Values estimated by a neural network

[ML-r²SCAN] orthorhombic Zr6Pd7Sn6 (100) (C222): surface energy σ = 1.63 J/m^2
[ML-r²SCAN] Sc2CdS4 (Fd-3m), (111) surface: surface energy σ = 0.79 J/m^2
[ML-r²SCAN+rVV10] triclinic C15H12N4 (001) (P-1): surface energy σ = 0.11 J/m^2
[ML-r²SCAN] monoclinic PdTi3O7 (110) (P21/m): surface energy σ = 0.79 J/m^2
[ML-r²SCAN] hexagonal AlV5Zn4CoMo4 (11-21) (P6/mmm): surface energy σ = 2.43 J/m^2
[ML-r²SCAN] V7Nb9O32 (Fmm2), (111) surface: surface energy σ = 1.12 J/m^2
[ML-r²SCAN] orthorhombic LaErS3 (011) (Pnma): surface energy σ = 0.74 J/m^2
[ML-r²SCAN] monoclinic strontium orthotitanate (Sr2TiO4) (P21/c), (010) slab: surface energy σ = 0.88 J/m^2
[ML-r²SCAN+U] triclinic Na5Cu3HAs4O16 (010) (P-1): surface energy σ = 0.51 J/m^2
[ML-r²SCAN+rVV10] monoclinic Y9Ge3BrN4 (010) (Cm): surface energy σ = 1.26 J/m^2
[ML-r²SCAN] triclinic Li3Sc5W12Si16 (010) (P1): surface energy σ = 1.93 J/m^2
[ML-r²SCAN] CuKScTe3 (P21/m), (101) surface: surface energy σ = 0.26 J/m^2